Estimated by a model fitted to DFT

| formula | method | remark | W_sep [J/m^2] |
|---|---|---|---|
| interface between La (001) and MgF2 (101) (rutile structure) | surrogate r²SCAN+rVV10 | this method failed a lab check: a work of adhesion's change between two substrates | 0.71 |
| triclinic HfZrO4 (001) [baddeleyite (001)] with a CaO (100) overlayer | surrogate r²SCAN+rVV10 | - | 1.03 |
| cubic C (111) with a Sr3GaN3 (0001) overlayer | surrogate r²SCAN+rVV10 | - | 2.66 |
| Al (111) with a Co2FeAl (111) overlayer | surrogate r²SCAN+rVV10 | - | 4.16 |
| P63/mmc BaAgP(0001) on P4mm BaTiO3(210) | surrogate r²SCAN+rVV10 | - | 1.07 |
| Ta2C (10-10) with a V3B2 (100) overlayer | surrogate r²SCAN+rVV10 | - | 5.81 |
| interface between Cd (0001) and Ni2Si (101) (Co2Si structure) | surrogate r²SCAN+rVV10 | this method has passed no lab check, and failed one on pairs that react | 2 |
| Hf (0001) with a PrH2 (111) overlayer | surrogate r²SCAN+rVV10 | - | 2.24 |
| LiBr (100) with an YN (100) overlayer | surrogate r²SCAN+rVV10 | - | 0.41 |
| P42/mnm MoO2(100) on F-43m AgI(110) | surrogate r²SCAN+rVV10 | this method failed a lab check: work of separation | 0.21 |
| RuAl (110) with a Ti4O5 (001) overlayer | surrogate r²SCAN+rVV10 | - | 3.35 |
| Pm-3m Pd3Sn(111) on P-3m1 MgBe2N2(0001) | surrogate r²SCAN+rVV10 | this method failed a lab check: work of separation | 1.57 |
| TiSb2 (101) with an Ir2P (111) overlayer | surrogate r²SCAN+rVV10 | - | 2.7 |
| ScTaO4 (010) with a TaS3 (10-1) overlayer | surrogate r²SCAN+rVV10 | this method failed a lab check: work of separation | 0.28 |
| BiCuS2 (100) with a NiAl (110) overlayer | surrogate r²SCAN+rVV10 | this method failed a lab check: work of separation | 1.45 |
| Hf(0001) on W2C(101) (ζ-Fe2N structure) | surrogate r²SCAN+rVV10 | this method has passed no lab check, and failed one on pairs that react | 4.77 |
| bcc W (111) with a Ti4O5 (101) overlayer | surrogate r²SCAN+rVV10 | - | 4.36 |
| TeO2 (100) with a CdAs2 (100) overlayer | surrogate r²SCAN+rVV10 | - | 0.98 |
| Ru(0001) on MgB-ended MgB2(10−14) (aluminium diboride structure) | surrogate r²SCAN+rVV10 | this method has passed no lab check, and failed one on pairs that react | 3.57 |
| Ir (100) with a NiSb (10-11) overlayer | surrogate r²SCAN+rVV10 | - | 3.59 |
| Cu3Ge (001) with a Tm (10-11) overlayer | surrogate r²SCAN+rVV10 | - | 3.06 |
| Fm-3m ThN(111) on Pm-3m PdCu3(110) | surrogate r²SCAN+rVV10 | - | 3.65 |
| interface between Re (0001) and TaB (101) (CrB structure) | surrogate r²SCAN+rVV10 | this method has passed no lab check, and failed one on pairs that react | 5.22 |
| Cu (110) with a Ti2O3 (11-20) overlayer | surrogate r²SCAN+rVV10 | - | 1.53 |